Machine-learning estimates, not calculations

InGaZnO4 in P2/m, Mg on Ga's site next to interstitial F, an ordered alloy by estimated HSE06 -> E_b (Fermi level in the middle of the gap, isolated defects minus complex) -0.01 eV
Si in Fd-3m, No. 227, diffusion of the B_Si-V_Si complex, diamond-cubic, doubly negative by ML-predicted HSE06 -> migration barrier 2.27 eV
monoclinic ZrO2 in P21/c, No. 14, Zr vacancy adjacent to Ca on the Zr site by surrogate HSE06 -> E_b (Fermi level at the conduction band minimum, isolated defects minus complex) -1.05 eV
4H-SiC in P63mc, No. 186, Mn interstitial defect adjacent to S on the C site by ML-HSE06 -> E_b (S_C (q = +2) + Mn_i (q = +1) ⇌ (S_C-Mn_i) (q = +3), isolated defects minus complex) -1.13 eV
anatase TiO2, Co interstitial defect adjacent to Li on the Ti site by ML-predicted HSE06 -> E_b (Li_Ti (q = -3) + Co_i (q = +1) ⇌ (Li_Ti-Co_i) (q = -2), isolated defects minus complex) 0.7 eV
corundum (Al2O3), Ca on the Al site adjacent to Ag on the Al site by surrogate HSE06 -> E_b (Ag_Al (q = 0) + Ca_Al (q = +1) ⇌ (Ag_Al-Ca_Al) (q = +1), isolated defects minus complex) 0.98 eV
wurtzite ZnO in P63mc, Al on Zn's site next to Ni on Zn's site by estimated HSE06 -> E_b (neutral defects, isolated defects minus complex) -0.06 eV
zincblende ZnSe in F-43m, No. 216, P on the Zn site adjacent to Mg on the Zn site by estimated HSE06 (remark: shallow levels aren't counted) -> (+/-) thermodynamic transition level above the valence band edge 1.78 eV
polar orthorhombic HfO2 in Pca21, No. 29, Li interstitial defect adjacent to N on the O site by ML-HSE06 -> E_b (N_O (q = +5) + Li_i (q = +1) ⇌ (N_O-Li_i) (q = +6), isolated defects minus complex) -0.22 eV
BN in F-43m, F on N's site next to interstitial Ni by surrogate HSE06 -> E_b (F_N (q = 0) + Ni_i (q = -1) ⇌ (F_N-Ni_i) (q = -1), isolated defects minus complex) 2.66 eV
BeO in P63mc, No. 186, interstitial P diffusion, wurtzite, singly positive by ML-HSE06 -> migration barrier 1.67 eV
wurtzite GaN in P63mc, B on Ga's site next to Re on Ga's site by estimated HSE06 (remark: shallow levels aren't counted) -> (2+/+) thermodynamic transition level above the valence band edge 1.69 eV
α-quartz SiO2 in P3221, Ga on Si's site next to Zn on Si's site by ML-HSE06 -> E_b (Ga_Si (q = 0) + Zn_Si (q = 0) ⇌ (Ga_Si-Zn_Si) (q = 0), isolated defects minus complex) 1.29 eV
2H-WS2, Si on the W site adjacent to Nb on the W site by ML-estimated HSE06 (remark: shallow levels aren't counted) -> (2-/3-) thermodynamic transition level above the valence band edge 1.28 eV
argutite (GeO2), Cu on the Ge site adjacent to Be on the Ge site by ML-HSE06 -> E_b (Be_Ge (q = -2) + Cu_Ge (q = -2) ⇌ (Be_Ge-Cu_Ge) (q = -4), isolated defects minus complex) -0.94 eV
cubic Y2O3 in Ia-3, No. 206, S on the O site adjacent to Hf on the Y site by estimated HSE06 (remark: shallow levels aren't counted) -> (+/0) thermodynamic transition level above the valence band edge 4.92 eV
β-Si3N4, Hf on the Si site adjacent to Ba on the Si site by ML-HSE06 (remark: shallow levels aren't counted) -> (-/2-) thermodynamic transition level above the valence band edge 2.43 eV
β-Ga2O3 in C2/m, No. 12, Sc on the Ga site adjacent to N on the O site by estimated HSE06 -> E_b (N_O (q = 0) + Sc_Ga (q = 0) ⇌ (N_O-Sc_Ga) (q = 0), isolated defects minus complex) -0.35 eV
ordered Hf0.5Zr0.5O2 in Pc, No. 7, interstitial O adjacent to Y on the Hf site, an ordered alloy by ML-predicted HSE06 (remark: shallow levels aren't counted) -> (+/-) thermodynamic transition level above the valence band edge 1.16 eV
2H-WSe2, Li interstitial defect adjacent to a W vacancy by ML-predicted HSE06 (remark: shallow levels aren't counted) -> (0/-) thermodynamic transition level below the conduction band edge 1.02 eV
cubic diamond (C), substitutional Be adjacent to substitutional Be by estimated HSE06 -> E_b (Be_C (q = -1) + Be_C (q = 0) ⇌ (Be_C-Be_C) (q = -1), isolated defects minus complex) 3.39 eV
bixbyite In2O3, interstitial O adjacent to Se on the O site by surrogate HSE06 -> E_b (Se_O (q = 0) + O_i (q = -2) ⇌ (Se_O-O_i) (q = -2), isolated defects minus complex) 0.41 eV
alpha-SnO in P4/nmm, No. 129, S on the O site adjacent to Li on the Sn site by surrogate HSE06 (remark: shallow levels aren't counted) -> (+/0) thermodynamic transition level above the valence band edge 0.28 eV
LaAlO3 in R-3c, No. 167, interstitial Br diffusion, rhombohedral, singly negative by estimated HSE06 -> migration barrier 1.25 eV
AlAs in F-43m, No. 216, interstitial La diffusion, zinc-blende, triply positive by ML-predicted HSE06 -> migration barrier 1.72 eV
InP in F-43m, Pt migration by the interstitial mechanism, zinc-blende, charge 0 by ML-HSE06 -> migration barrier 0.74 eV
HfSiO4 in I41/amd, No. 141, interstitial vanadium diffusion, zircon-type, net charge +5 by estimated HSE06 -> migration barrier 1.16 eV